crystal	theory	remark	work of separation [J/m²]
TiN(001)/NbB(010) (CrB type)	ML-r2SCAN+rVV10	this method failed a lab check	2.8
Pb(111) on Na2O(110) (antifluorite structure)	ML-r2SCAN+rVV10	this method failed a lab check	0.7
In(101)/NbSi$_{2}$(0001) (C40 type)	ML-r2SCAN+rVV10	this method failed a lab check	2.0
V(110)/SiO$_{2}$(0001) (quartz structure)	ML-r2SCAN+rVV10	this method failed a lab check	0.3